# Properties predicted by machine learning (not first-principles results)

Task: estimate the ML-r2SCAN+rVV10 result for CdF2·2H2O [No. 20].
Answer: elastic shear modulus 18.3 GPa